Estimates, from a fitted model

# ML-estimated highest phonon frequency [cm-1]; ML-estimated bulk modulus [GPa]; ML-estimated Debye temperature [K]
TmS2Ag 290 65 223
Fe$_{3}$NdB$_{4}$Te$_{2}$O$_{18}$ 1207 129 491
WReSr$_{2}$O$_{6}$ 798 179 386
K2AgBiI6 (Fm-3m) 157 18.5 121
GaS$_{6}$ 508 12.7 209
Ir$_{2}$Ca$_{3}$S$_{7}$ 380 76 277
Ni$_{3}$GdBN$_{4}$ 1266 173 462
Cu$_{3}$Ca$_{3}$P$_{2}$ 285 72 386